These calculated values have been blurred a little, so none is exact

compound & symmetry & system & method & remark & result \\
\hline
Y3Al5O12 & - & He(i) [0], garnet & approximate HSE06 & - & hopping barrier for long-range diffusion (along [1 -1 1]) 0.65 eV \\
BN & F-43m & C_N substitution next to oxygen substituting for nitrogen & approximate HSE06 & - & binding energy, neutral complex from neutral partners 5.12 eV \\
wurtzite BeO & - & Be vacancy beside Li on the Be site & approximate HSE06 & Li_Be–v_Be can rearrange into a lower defect & 0/-1 level relative to the VBM 1.5 eV \\
hexagonal GeO2 & - & N at an O site beside N at an O site & approximate HSE06 & - & +1/0 thermodynamic level below the CBM 2.3 eV \\